Estimated by a model fitted to DFT

[ML-predicted r2SCAN+rVV10] tetragonal Sn (110) grown on cubic FeCo (110): work per unit area to separate the interface into two free surfaces = 2.71 J m⁻²
[ML-predicted r2SCAN+rVV10] tetragonal TaO2 (100) grown on cubic Fe (110): work per unit area to separate the interface into two free surfaces = 2.32 J m⁻²